Estimates from a network trained on simulations (not first-principles results)

ML-r²SCAN with HSE06 band edges run on orthorhombic CaZrO₃ (No. 62), point defect Zr_Ca, in the growth that favours it most (remark: further charges may be stable) finished: defect formation energy E^f for a mid-gap Fermi level = -2.52 eV
ML-r²SCAN+rVV10 with HSE06 band edges run on K(110) on V2O5(001) (shcherbinaite structure) finished: n-type SBH = 0.35 eV